Machine-learning estimates, not calculations

With ML-estimated HSE06, we obtain for a nearest-neighbor v_O–N_i pair in m-HfO2 (remark: shallow levels aren't counted) a transition level above valence band (-1/-3) of 5.23 eV.
With estimated HSE06, we obtain for a nearest-neighbor Be_Al–Li_Al pair in alpha-Al2O3 (remark: shallow levels aren't counted) a transition level above valence band (-1/-2) of 1.83 eV.
With surrogate HSE06, we obtain for a nearest-neighbor F_i–Na_i pair in diamond cubic Si (space group Fd-3m) (remark: shallow levels aren't counted) a transition level above valence band (+2/0) of 0.32 eV.
Calculations on a nearest-neighbor P_Si–Ni_i pair in 3C-SiC (space group F-43m) with ML-HSE06 (remark: shallow levels aren't counted) yield a transition level above valence band (+2/+1) of 0.34 eV.
Calculations on a nearest-neighbor Re_Zn–v_O pair in wurtzite ZnO with surrogate HSE06 (remark: shallow levels aren't counted) yield a transition level above valence band (+3/+2) of 1.11 eV.
Calculations on a nearest-neighbor Ge_C–Co_i pair in diamond (C) with surrogate HSE06 (remark: shallow levels aren't counted) yield a transition level above valence band (0/-1) of 4.41 eV.
Calculations on Cl on N's site next to P on N's site in wurtzite GaN (space group P63mc) with estimated HSE06 (remark: shallow levels aren't counted) yield a transition level above valence band (+2/0) of 2.99 eV.
With ML-predicted HSE06, we obtain for a nearest-neighbor Al_Si–H_i pair in α-quartz SiO2 (remark: shallow levels aren't counted) a transition level above valence band (0/-2) of 6.41 eV.
With ML-predicted HSE06, we obtain for Hf on B's site next to Mg on B's site in h-BN (space group P63/mmc) (remark: shallow levels aren't counted) a transition level above valence band (+2/+1) of 0.43 eV.
With ML-estimated HSE06, we obtain for a nearest-neighbor Re_Ga–Zn_Ga pair in β-Ga2O3 (space group C2/m) (remark: shallow levels aren't counted) a transition level above valence band (0/-1) of 4.02 eV.
With estimated HSE06, we obtain for a nearest-neighbor Sr_Zr–O_i pair in HfZrO4 (space group Pc) (long-range-ordered alloy) (remark: shallow levels aren't counted) a transition level above valence band (0/-2) of 1.62 eV.